Surrogate-model predictions

Q: What does ML-predicted HSE06 hybrid DFT give for a gallium–niobium defect pair (Ga_O–Nb_Be) in bromellite (BeO)?
A: The complex binding energy ((Ga_O-Nb_Be)• from Ga_O× + Nb_Be•, positive = bound) is 3.52 eV.

Task: estimate the ML-HSE06 hybrid DFT result for a silver–silicon defect pair (Ag_Ga–Si_Zn) in indium gallium zinc oxide (InGaZnO4) (P2/m, No. 10) (ordered alloy).
Answer: complex binding energy ((Ag_Ga-Si_Zn)× from Ag_Ga′′ + Si_Zn••, positive = bound) 1.56 eV